Values estimated by a neural network for materials that may not exist (not calculations).

Q: What does ML-r2SCAN+rVV10 give for amorphous 88SiO₂–12HfO₂ (mol%) (remark: a learned potential made the glass)?
A: The formation energy per atom (E_form) is -3.04 eV per atom.

Q: What does ML-r2SCAN+rVV10 give for amorphous Zn69Ga25Hf6 oxide (remark: a learned potential made the glass)?
A: The formation energy per atom (E_form) is -1.86 eV per atom.

Q: What does ML-r2SCAN+rVV10 give for amorphous Sb50P10Te20Se20 (remark: a learned potential made the glass)?
A: The formation energy per atom (E_form) is 0.01 eV per atom.

Q: What does ML-DFT-r2SCAN give for amorphous Co₇₄P₂₁Mo₅ (remark: a learned potential made the glass)?
A: The formation energy per atom (E_form) is -0.10 eV per atom.

Q: What does ML-r2SCAN+rVV10 give for amorphous Sb49W6Te45 (remark: a learned potential made the glass)?
A: The formation energy per atom (E_form) is 0.04 eV per atom.

Q: What does ML-r2SCAN+rVV10 give for amorphous C₆₈H₁₁Si₁₀O₁₁ (density 2.746 g/cm³) (remark: a learned potential made the glass)?
A: The formation energy per atom (E_form) is 0.01 eV per atom.

Q: What does ML-r2SCAN+rVV10 give for amorphous Hf61In14Y13Zr12 oxide (remark: a learned potential made the glass)?
A: The formation energy per atom (E_form) is -3.51 eV per atom.

Q: What does ML-r2SCAN+rVV10 give for amorphous Zr92Si8 oxide (remark: a learned potential made the glass)?
A: The formation energy per atom (E_form) is -3.61 eV per atom.